Properties predicted by machine learning for possibly hypothetical materials (not first-principles results).

LaC$_6$B$_2$H$_4$Br$_2$ (space group No. 4) by ML-r²SCAN+rVV10 => electron effective mass 3.7 m₀